Y6AsN2S3 (Pmm2, no. 25) by ML-r2SCAN → root-mean-square Fermi velocity 5.14 ×10⁵ m/s
Sr2Fe8Co6Si5Sn (P4/mmm, no. 123) by ML-r2SCAN → elastic anisotropy (universal index) 1.57